Machine-learning estimates, not calculations

Within ML-predicted r²SCAN+rVV10, the TaSi2 (0001)/Pt (111) interface (remark: this method has passed no lab check, and failed one on pairs that react) is found to have an ideal work of separation of 4.52 J/m². tetragonal YSi2 (101)/tetragonal VNi3 (112) was studied in ML-predicted r²SCAN+rVV10, where its ideal work of separation equals 3.64 J/m². cubic ScAl3 (100)/cubic NaCl (100) was studied in ML-predicted r²SCAN+rVV10 (remark: this method failed a lab check: work of separation), where its ideal work of separation equals 0.65 J/m². Within ML-predicted r²SCAN+rVV10, cubic LuMg (110)/tetragonal Nb5Si3 (100) is found to have an ideal work of separation of 2.9 J/m². hexagonal Ti (0001)/hexagonal K3Bi (0001) was studied in ML-predicted r²SCAN+rVV10 (remark: this method failed a lab check: work of separation), where its ideal work of separation equals 1.01 J/m². cubic TiTc (111)/hexagonal FeSn (10-10) was studied in ML-predicted r²SCAN+rVV10, where its ideal work of separation equals 3.38 J/m². cubic Ag (110)/cubic Co2MnGe (100) was studied in ML-predicted r²SCAN+rVV10, where its ideal work of separation equals 2.93 J/m². orthorhombic Cu2SnTe3 (101)/rhombohedral YI3 (0001) was studied in ML-predicted r²SCAN+rVV10 (remark: this method failed a lab check: work of separation), where its ideal work of separation equals 0.21 J/m². Within ML-predicted r²SCAN+rVV10, cubic CsPbCl3 (110)/tetragonal AlGaAs2 (112) [zincblende (110)] is found to have an ideal work of separation of 0.61 J/m². cubic MgAg (100)/tetragonal In (001) was studied in ML-predicted r²SCAN+rVV10, where its ideal work of separation equals 1.85 J/m². Within ML-predicted r²SCAN+rVV10, cubic RuAl (110)/orthorhombic Pt2Ge3 (100) is found to have an ideal work of separation of 3.24 J/m². Within ML-predicted r²SCAN+rVV10, hexagonal Hf (0001)/tetragonal Nb5Te4 (110) is found to have an ideal work of separation of 2.29 J/m². Within ML-predicted r²SCAN+rVV10, hexagonal Hf (10-10)/tetragonal CuBSe2 (110) (remark: this method failed a lab check: work of separation) is found to have an ideal work of separation of 2.39 J/m². the MgWO4 (010)/Pb (001) interface was studied in ML-predicted r²SCAN+rVV10 (remark: this method failed a lab check: a work of adhesion's change between two substrates), where its ideal work of separation equals 0.34 J/m². hexagonal CdSe (11-20)/tetragonal CdSnAs2 (110) was studied in ML-predicted r²SCAN+rVV10, where its ideal work of separation equals 0.47 J/m². Within ML-predicted r²SCAN+rVV10, trigonal MgO2H2 (0001)/cubic RbI (100) is found to have an ideal work of separation of 0.26 J/m². Within ML-predicted r²SCAN+rVV10, rhombohedral NiTiO3 (10-11)/rhombohedral AlF3 (01-12) is found to have an ideal work of separation of 1.19 J/m². Within ML-predicted r²SCAN+rVV10, cubic VIr3 (110)/monoclinic LaTaO4 (100) (remark: this method failed a lab check: work of separation) is found to have an ideal work of separation of 2.04 J/m². Within ML-predicted r²SCAN+rVV10, cubic Pt (110)/rhombohedral NaHoS2 (0001) (remark: this method failed a lab check: work of separation) is found to have an ideal work of separation of 1.28 J/m². hexagonal Ti3SiC2 (0001)/tetragonal NbGa3 (112) was studied in ML-predicted r²SCAN+rVV10, where its ideal work of separation equals 3.92 J/m². C2/m NbTe2(20-1) on Cmcm ZrSi(001) was studied in ML-predicted r²SCAN+rVV10, where its ideal work of separation equals 1.13 J/m². Within ML-predicted r²SCAN+rVV10, Pnma ZrGe(110) on F-43m AlP(110) (remark: this method failed a lab check: work of separation) is found to have an ideal work of separation of 1.48 J/m². hexagonal Co (10-10)/cubic ThTe (111) was studied in ML-predicted r²SCAN+rVV10, where its ideal work of separation equals 2.96 J/m². Within ML-predicted r²SCAN+rVV10, cubic NbN (100)/orthorhombic CrB (010) is found to have an ideal work of separation of 3 J/m². orthorhombic AuSn4 (010)/hexagonal VP (10-10) was studied in ML-predicted r²SCAN+rVV10, where its ideal work of separation equals 1.28 J/m². tetragonal Hf2Si (101)/hexagonal LaCu2 (10-11) was studied in ML-predicted r²SCAN+rVV10, where its ideal work of separation equals 2.71 J/m². tetragonal SrNb4O6 (001)/hexagonal CdS (10-10) was studied in ML-predicted r²SCAN+rVV10 (remark: this method failed a lab check: work of separation), where its ideal work of separation equals 1.03 J/m². cubic LuS (100)/orthorhombic RuAs2 (010) was studied in ML-predicted r²SCAN+rVV10 (remark: this method failed a lab check: work of separation), where its ideal work of separation equals 1.9 J/m². Within ML-predicted r²SCAN+rVV10, the Ca-terminated CaSnO3 (010)/NiAl (110) interface (remark: this method failed a lab check: a work of adhesion's change between two substrates) is found to have an ideal work of separation of 1.1 J/m². Fm-3m LiBr(100) on P63mc GaN(11-20) was studied in ML-predicted r²SCAN+rVV10, where its ideal work of separation equals 1.27 J/m². Within ML-predicted r²SCAN+rVV10, P4/mmm FeNi(101) on F-43m AlP(110) (remark: this method failed a lab check: work of separation) is found to have an ideal work of separation of 2.13 J/m². cubic Cu (110)/SiC (110) (F-43m) was studied in ML-predicted r²SCAN+rVV10 (remark: this method failed a lab check: work of separation), where its ideal work of separation equals 2.87 J/m².